Values estimated by a neural network for known or invented materials (not simulated directly):

[ML-DFT (r2SCAN)] Ca2NiRh2(001) surface (Immm): electron work function = 1.94 eV